Every entry in this file is a machine-learned estimate of what the listed functional would return, not a calculated or measured result. Some random noise has been added.

Property: separation energy per unit area (after relaxation, impurity kept on the side that minimizes the energy); system: Sn(100) on B-ended aluminium diboride-type ScB2(0001) with F at a dose of 5.4e14 cm^-2 where the two meet (remark: this method has passed no lab check, and failed one on pairs that react); estimated r2SCAN+rVV10 value: about 1.4 J/m².
Note on the interface between Bi(0001) and TiSi2(010) (C49 structure) containing 5.3 atoms of C per square nanometre (remark: this method has passed no lab check, and failed one on pairs that react): relaxed film-substrate work of separation with estimated r2SCAN+rVV10 is about 0.8 J/m2.
The table lists the estimated r2SCAN+rVV10 work of separation for the Ag(001)/SnO2(101) (rutile structure) boundary decorated with Cl at an areal density of 4.3 nm^-2 (remark: this method failed a lab check: a work of adhesion's change between two substrates) as 0.7 J/m².
Checked the estimated r2SCAN+rVV10 work of adhesion (energy per area to part the interface into relaxed surfaces, leaving the impurity where the energy is lower) for the Ag(001)-on-B-type pentoxide-type Nb2O5(111) interface carrying Zr impurities at 6.0e14 cm⁻² (remark: this method failed a lab check: a work of adhesion's change between two substrates) and got about 1.4 J/m2.
The estimated r2SCAN+rVV10 prediction for the work of separation (relaxed separated slabs minus the joined interface, per unit area, with the impurity on its preferred side) of Ti2N(111) (anti-rutile structure) coated with Mg(0001), with C at an areal density of 7.0 nm^-2 at the boundary (remark: this method has passed no lab check, and failed one on pairs that react) is 2.2 J/m2.
According to estimated r2SCAN, the work of separation after relaxation for an interface holding an amount of O equivalent to 0.90 ML between Pd(001) and Si3N4(0001) (β-silicon nitride structure) (remark: not checked against measurements) equals 2.3 J/m².
As for CaCO3(10-14) (calcite structure) covered first with 6.2 Si atoms per square nanometre and then with Rh(111) (remark: this method failed a lab check: a work of adhesion's change between two substrates), the relaxed work of adhesion with estimated r2SCAN+rVV10 comes out at 0.5 J/m2.
In the estimated r2SCAN description of Os(0001)/fluorite-type CaF2(111) with a sheet density of 7.9e14 Cl atoms per cm² between film and substrate (remark: not checked against measurements), the work of separation after relaxation is about 0.01 J/m².
Estimated r2SCAN predicts the relaxed work of adhesion for the Pt(001)/ZrSiO4(100) (zircon structure) stack with C impurities at 8.2e14 cm⁻² between the layers (remark: not checked against measurements) to be about 0.4 J/m2.
Next is an overlayer of Cu(111) on HfO2(-111) (baddeleyite structure) with C at 1/2 monolayer coverage at the buried interface (remark: not checked against measurements), where estimated r2SCAN puts the work of adhesion (energy per area to part the interface into relaxed surfaces, leaving the impurity where the energy is lower) at 0.1 J/m².
In this work, the relaxed interfacial work of separation for an interface holding 8.1e14 atoms/cm² of Zr between Pd(111) and polar orthorhombic hafnia-type ZrO2(110) (remark: not checked against measurements) at the estimated r2SCAN level is 1.65 J/m2.
This section concerns the Pd(001)/polar orthorhombic hafnia-type ZrO2(110) stack with 8.1 atoms/nm² of O between the layers (remark: not checked against measurements), whose relaxed film-substrate work of separation in estimated r2SCAN is 1.00 J/m².
Next is Ni(111) on MgGa2O4(001) (spinel structure) with an amount of H equivalent to 1/4 ML trapped beneath the film (remark: this method failed a lab check: a work of adhesion's change between two substrates), where estimated r2SCAN+rVV10 puts the interfacial work of separation (both surfaces relaxed, impurity retained by the one that binds it more strongly) at 0.8 J/m².
Result for the Sb(0001)-on-YB6(111) (calcium hexaboride structure) interface carrying S at a dose of 3.5e14 cm^-2 (remark: this method has passed no lab check, and failed one on pairs that react), estimated r2SCAN+rVV10 level, work of separation after relaxation: 0.41 J/m².
The estimated r2SCAN+rVV10 value of the relaxed separation energy per unit area for HfO2(101) (tetragonal zirconia structure) covered first with F at an areal density of 8.9 nm^-2 and then with Ir(111) (remark: this method failed a lab check: a work of adhesion's change between two substrates) is about 2.0 J/m2.
In the estimated r2SCAN+rVV10 description of W(110) in contact with CuAl2-type Ta2B(101) across an interface containing a sheet density of 4.6e14 F atoms per cm² (remark: this method has passed no lab check, and failed one on pairs that react), the relaxed work of separation (impurity left on the energetically preferred surface) is 2.3 J/m².
